formula	symmetry	functional	predicted band gap Eg [eV]
CaIr₂	P6₃/mmc	ML-r²SCAN+rVV10	0.00